Machine-learning estimates, not calculations

Within estimated r2SCAN+rVV10, Fm-3m TaC(100) on Cmcm VB(111) is found to have a work per unit area to separate the interface into two free surfaces of 3.1 J/m^2.
Within estimated r2SCAN+rVV10, Pm-3m CoAl(110) covered by P6_3/mmc PtSn(10-11) is found to have a work per unit area to separate the interface into two free surfaces of 2.9 J/m^2.
an Al(111)/TaSi2(10−11) stack was studied in estimated r2SCAN+rVV10 (remark: this method has passed no lab check, and failed one on pairs that react), where its reversible work per unit area to separate the interface into two free surfaces equals 2.55 J/m^2.
Within estimated r2SCAN+rVV10, P4/mbm Nb3Si2(110) covered by R-3m PtCoO2(0001) is found to have a work per unit area to separate the interface into two free surfaces of 6.71 J/m^2.